Surrogate-model predictions

estimated r²SCAN+rVV10 predicts that Fm-3m Yb(110) on P2/c InTaO4(110) (remark: this method failed a lab check: work of separation) has a work of interfacial separation of 3.1 J/m².
estimated r²SCAN+rVV10 predicts that Pnma Ni2Ge(101) on Fddd TiGe2(010) has a work of interfacial separation of 2.8 J/m².